Estimates, from a fitted model

For each compound: ML-estimated highest phonon frequency ω_max [cm⁻¹]; ML-estimated Debye θ [K]; ML-estimated volume per atom [Å³]; ML-estimated modulus of elasticity [GPa]
FeZrInCaN4 | 670 498 12.34 227
SnY2CaO6 (R-3) | 654 477 13.71 171
OBr (F-43m) | 693 134 23.2 13.4
La0.04Lu0.96H1.96N0.02 | 1240 365 10.96 138
GaTiSbO6 | 832 647 10.64 283
ScI3 | 248 134 38.3 23.5
Ag2ZnGeSe4 | 273 197 24.4 46.8
Ti0.99Nb0.01C (Fm-3m) | 560 935 10.59 464